Estimated by a model fitted to DFT

HfH$_2$(112) on top of LiAlSi(110) by surrogate r2SCAN+rVV10 (remark: this method failed a lab check: work of separation) => work of separation 1.7 J/m²
Tb(10$\bar{1}$0) on top of Ti$_5$Si$_3$(10$\bar{1}$1) by surrogate r2SCAN+rVV10 => work of separation 2.9 J/m²
Sc(0001) on Al2O3(01−12) (corundum structure) by surrogate r2SCAN+rVV10 (remark: this method failed a lab check: a work of adhesion's change between two substrates) => work of separation 2 J/m²
Pd$_7$Se$_4$(110) on top of DyH$_2$(111) by surrogate r2SCAN+rVV10 => work of separation 2.4 J/m²
Y$_5$Ge$_3$(0001) on top of V(111) by surrogate r2SCAN+rVV10 => work of separation 2.9 J/m²
Mg(0001) deposited on ReB$_2$(10$\bar{1}$0) by surrogate r2SCAN+rVV10 (remark: this method has passed no lab check, and failed one on pairs that react) => work of separation 3.1 J/m²
Co$_2$FeAl(100) on top of TmMg(100) by surrogate r2SCAN+rVV10 => work of separation 3.7 J/m²
Co$_2$MnSn(100) on top of LaMg$_2$(110) by surrogate r2SCAN+rVV10 => work of separation 3.2 J/m²